Machine-learning estimates for known or invented materials (not calculations):

[ML-r2SCAN] Ba3Zr3VBSe10S2 (P4mm): bulk-to-shear modulus ratio = 1.87
[ML-r2SCAN shifted to the HSE06 gap] beryllium aluminum hafnium nitride (BeAl2HfN4) (I-42m, no. 121): optical anisotropy Δn in the long-wavelength limit = 0.035